These calculated values have been blurred a little, so none is exact.

For Ga on As's site next to Te on As's site in zinc-blende GaAs (F-43m), the complex binding energy (energy cost of separating the pair) for Ga(As)^-2 + Te(As)^+1 -> (Ga(As)-Te(As))^-1 expected from approximate r2SCAN is 0.40 eV.
Approximate r²SCAN+rVV10 with HSE06 band edges predicts the Ev(CaFI) - Ev(MgI2) for the magnesium iodide/CaFI vdW heterojunction (remark: this method failed a lab check: barrier for holes) to be about 0.0 eV.
Based on approximate r²SCAN+rVV10 with HSE06 band edges, the Ev(TbAsO4) - Ev(La2O2Te) for a terbium arsenate (100) [I41/amd]/lanthanum oxytelluride (101) [I4/mmm] heterostructure (remark: 4f levels left out) is estimated at -4.73 eV.
For reference, the approximate HSE06 complex binding energy (energy cost of separating the pair) for Ca(La)^-1 + Mg(Al)^-1 -> (Ca(La)-Mg(Al))^-2 for a defect pair of calcium on the lanthanum site and magnesium on the aluminum site in rhombohedral AlLaO3 (R-3c) is 0.00 eV.
With approximate HSE06, the Em in the (0 0 1) plane for the iron–vacancy pair moving on the lanthanum sublattice in hexagonal La2O3 (3- charge state, unpaired electrons: 5) is 1.38 eV.
In the case of C_Ge or C_Si at the Ge/Si(001) interface (0.84×10¹⁴ atoms/cm²), the ΔE_seg (bulk Ge → interface) from approximate r2SCAN is about -0.43 eV.
What does approximate r2SCAN give for the highest TS energy among impurity hops of B migration by the vacancy mechanism in GaAs (F-43m, zinc-blende, on Ga's site, paired with a vacancy of Ga, charge -3)? about 2.29 eV.
Within approximate r²SCAN+rVV10 with HSE06 band edges, the p-type Schottky barrier height for tin(101) [I41/amd] on an yttrium orthosilicate (20-1) [C2/c] substrate (remark: this method failed a lab check: a barrier's change between two metals on one substrate) comes to about 4.20 eV.
If you need the complex binding energy (energy cost of separating the pair) for EF at the CBM for a defect pair of carbon on the nitrogen site and carbon on the nitrogen site in α-GaN, approximate HSE06 gives -0.68 eV.
Estimated complex binding energy (energy cost of separating the pair) for F(O)^-1 + V(O)^0 -> (F(O)-V(O))^-1 for a defect pair of fluorine on the oxygen site and an oxygen-site vacancy in zircon-type ZrSiO4 (remark: the host may rearrange around F_O(-1)) (approximate r2SCAN): about 0.4 eV.
Question: For a defect pair of lanthanum on the hafnium site and nitrogen on the oxygen site in ferroelectric orthorhombic HfO2, what is the metastable (+3/+2) level's depth below the conduction band minimum in approximate HSE06? Answer: 4.77 eV.
For a system consisting of gold diffusing interstitially in zircon-type HfSiO4 (1- charge state), the approximate r2SCAN upper limit of the migration energy for three-dimensional diffusion is about 1.2 eV.
